CsTaS5 [P21/c] by ML-r2SCANh (remark: without LO-TO splitting) => highest Γ-point phonon frequency 534 1/cm